Estimates for ideal, clean interfaces

We ran ML-estimated r2SCAN+rVV10 on a TiSi2(010) (Fddd)/tetragonal TaRu(111) junction and found that its interfacial work of separation is 4.3 J/m^2.
When a film of CuPd(110) on calcium hexaboride-type LaB6(111) is calculated with ML-estimated r2SCAN+rVV10 (remark: this method has passed no lab check, and failed one on pairs that react), the interfacial work of separation is 2.4 J/m^2.
We ran ML-estimated r2SCAN+rVV10 on an orthorhombic IrGe(001)/tetragonal Cu2HgSiTe4(110) junction (remark: this method failed a lab check: work of separation) and found that its interfacial work of separation is 1.3 J/m^2.
When a cubic TiPtSn(110)/cubic PbSe(110) junction is calculated with ML-estimated r2SCAN+rVV10, the interfacial work of separation is 1.7 J/m^2.
We ran ML-estimated r2SCAN+rVV10 on a hexagonal ZnS(10-10) [4H polytype]/rhombohedral RbLaO2(0001) junction and found that its interfacial work of separation is 0.3 J/m^2.
We ran ML-estimated r2SCAN+rVV10 on a monoclinic TaS3(10-1)/tetragonal ZrH2(101) junction and found that its interfacial work of separation is 1.1 J/m^2.
We ran ML-estimated r2SCAN+rVV10 on a CrSi2-type NbGe2(0001)/trigonal Se(10-10) junction (remark: this method failed a lab check: work of separation) and found that its interfacial work of separation is 1.7 J/m^2.
When R-3m Ba2NF(01-12) on R-3m KErS2(0001) is calculated with ML-estimated r2SCAN+rVV10, the interfacial work of separation is 1.4 J/m^2.
We ran ML-estimated r2SCAN+rVV10 on a cubic KBr(110)/α-CaF2(110) junction and found that its interfacial work of separation is 0.5 J/m^2.
We ran ML-estimated r2SCAN+rVV10 on a cubic V3Ge(110)/cubic BaSnO3(110) junction (remark: this method failed a lab check: work of separation) and found that its interfacial work of separation is 3.8 J/m^2.
When a cubic PbS(110)/orthorhombic Sc2S3(001) junction is calculated with ML-estimated r2SCAN+rVV10, the interfacial work of separation is 0.8 J/m^2.
When a hexagonal AlB2(0001)/cubic PrB6(111) junction is calculated with ML-estimated r2SCAN+rVV10, the interfacial work of separation is 2.4 J/m^2.
We ran ML-estimated r2SCAN+rVV10 on a hexagonal VB2(10-12)/rhombohedral LiPb(01-12) junction and found that its interfacial work of separation is 2.3 J/m^2.
When I4/mcm Nb5Si3(100) on P4/nmm TaMoN(001) is calculated with ML-estimated r2SCAN+rVV10, the interfacial work of separation is 2.4 J/m^2.
When P4/mmm NbIr(101) on Fdd2 PdF4(110) is calculated with ML-estimated r2SCAN+rVV10 (remark: this method failed a lab check: work of separation), the interfacial work of separation is 5.3 J/m^2.
We ran ML-estimated r2SCAN+rVV10 on a cubic Ca(100)/cubic CoGa(110) junction and found that its interfacial work of separation is 2 J/m^2.
When a cubic LaMg2(110)/cubic YNiBi(110) junction is calculated with ML-estimated r2SCAN+rVV10 (remark: this method failed a lab check: work of separation), the interfacial work of separation is 1.8 J/m^2.
When a rhombohedral InF3(01-12)/orthorhombic LaYO3(110) junction is calculated with ML-estimated r2SCAN+rVV10, the interfacial work of separation is 1.8 J/m^2.
We ran ML-estimated r2SCAN+rVV10 on an orthorhombic ScGe(111)/cubic MgAu(110) junction and found that its interfacial work of separation is 1.7 J/m^2.
When a tetragonal Ti5Te4(100)/hexagonal TiB2(10-12) junction is calculated with ML-estimated r2SCAN+rVV10, the interfacial work of separation is 1.7 J/m^2.
When Pm-3m FeRh(100) on Fm-3m HoAs(100) is calculated with ML-estimated r2SCAN+rVV10, the interfacial work of separation is 3.1 J/m^2.
When a tetragonal NbRu(110)/face-centered cubic Rh(100) junction is calculated with ML-estimated r2SCAN+rVV10, the interfacial work of separation is 6.1 J/m^2.
When a film of Ta(110) on C40-type NbSi2(0001) is calculated with ML-estimated r2SCAN+rVV10 (remark: this method has passed no lab check, and failed one on pairs that react), the interfacial work of separation is 5 J/m^2.
We ran ML-estimated r2SCAN+rVV10 on a trigonal GeO2(10-10)/monoclinic ZrS3(001) junction and found that its interfacial work of separation is 0.2 J/m^2.
We ran ML-estimated r2SCAN+rVV10 on a rutile-type RuO2(110)/tetragonal InGaSb2(112) [zincblende (110)] junction (remark: this method failed a lab check: work of separation) and found that its interfacial work of separation is 1.4 J/m^2.
When Pm-3m KMgF3(100) on I-43m Li3NbO4(100) is calculated with ML-estimated r2SCAN+rVV10, the interfacial work of separation is 0.6 J/m^2.
When a cubic YbHg(100)/rhombohedral perovskite LaCuO3(01-12) junction is calculated with ML-estimated r2SCAN+rVV10, the interfacial work of separation is 6.9 J/m^2.
When Fm-3m CdO(100) on P-3m1 BaMg2Bi2(10-11) is calculated with ML-estimated r2SCAN+rVV10, the interfacial work of separation is 0.9 J/m^2.
When Fm-3m Ir(100) on Fm-3m Pb(111) is calculated with ML-estimated r2SCAN+rVV10, the interfacial work of separation is 3.4 J/m^2.
When a rhombohedral Ni3Se2(01-12)/orthorhombic CuTe(001) junction is calculated with ML-estimated r2SCAN+rVV10, the interfacial work of separation is 0.3 J/m^2.
We ran ML-estimated r2SCAN+rVV10 on an A-Nd2O3(01-11)/rhombohedral Ca2AsI(0001) junction and found that its interfacial work of separation is 0.3 J/m^2.
We ran ML-estimated r2SCAN+rVV10 on Pnma SrNbO3(100) on Cmc21 BaMgF4(010) (remark: this method failed a lab check: work of separation) and found that its interfacial work of separation is 0.9 J/m^2.